Machine-learning estimates, not calculations

When Cu3Au(111) on LaOBr(001) (matlockite structure) is calculated with ML-estimated r²SCAN+rVV10 (remark: this method failed a lab check: a work of adhesion's change between two substrates), the work of separation is 0.42 J/m².
We ran ML-estimated r²SCAN+rVV10 on R-3m RbErO2(0001) on Fm-3m RbBr(100) and found that its work of separation is 0.16 J/m².
We ran ML-estimated r²SCAN+rVV10 on YH2(111) on BaAg2(121) and found that its work of separation is 0.97 J/m².
When YbIn(100) on YB2(11-20) is calculated with ML-estimated r²SCAN+rVV10, the work of separation is 2.65 J/m².
When P4/mcc NbTe4(110) on Pnma Pd3B(001) is calculated with ML-estimated r²SCAN+rVV10, the work of separation is 1.45 J/m².
When a V(110) coating on C-ended antiperovskite-type Ti3AlC(001) is calculated with ML-estimated r²SCAN+rVV10 (remark: this method has passed no lab check, and failed one on pairs that react), the work of separation is 4.32 J/m².
When CoSn2(100) on 4H SiC(0001)B is calculated with ML-estimated r²SCAN+rVV10 (remark: this method failed a lab check: work of separation), the work of separation is 2.45 J/m².
We ran ML-estimated r²SCAN+rVV10 on Cr3C2(001) on ZrPtGe(100) and found that its work of separation is 4.14 J/m².